At the ML-r²SCAN level, Cr9Ga6Se5Zn10(10-14) (R3m, no. 160) shows an E_vac − EF of 4.26 eV.

At the ML-GGA-PBEsol level, Zr5LiN4 (R-3m) shows a ΔHf of -1.49 eV/atom.

According to ML-r2SCAN+rVV10 with HSE06 band edges, a PdCu3(110) [Pm-3m]/ZnF2(100) [P4_2/mnm] stack (remark: this method failed a lab check) has a Schottky barrier to the conduction band of 1.51 eV.

According to ML-r²SCAN, (W,Pm)Ox-inserted amorphous SiO2/HfO2 (inserted cations: 75% W, 25% Pm) (remark: a learned potential made the glass; this method failed a lab check; the HfO2 is largely crystalline) has a Vth shift of -0.279 V.